Properties predicted by machine learning for real and hypothetical materials (not first-principles results).

Crystal & Space group & Functional & Static dielectric constant \\
\hline
CsTl3Cl6 & P2_1/c, No. 14 & ML-r2SCAN+rVV10 and HSE06 & 11.8 \\
Ba(OH)Br & P6_3mc, No. 186 & ML-DFT (r2SCAN) & 7.5 \\
Hg3SbS4Br & P6_3mc, No. 186 & ML-DFT (r2SCAN) & 18.5 \\
Ba5Sr3Ca2Zn4Cu6O20 & P-1, No. 2 & ML-r2SCAN+U+rVV10 and HSE06 & 14.8 \\
SrGaSiH & P3m1 & ML-DFT (r2SCAN) & 18.7 \\
Ra2SrS3 & P-3m1, No. 164 & ML-r2SCAN and r2SCAN+rVV10 & 12.3 \\
GaAlSb2 & I-42d, No. 122 & ML-r2SCAN and r2SCAN+rVV10 & 13.3 \\
Na2HgI4 & P-42m, No. 111 & ML-r2SCAN and r2SCAN+rVV10 & 7.1 \\